According to ML-HSE06 + SOC, Si0.375Ge0.625/Hg0.375Mg0.625S on GaSb(110) (remark: this method failed a lab check) has an electron barrier from the first layer into the second of 0.22 eV.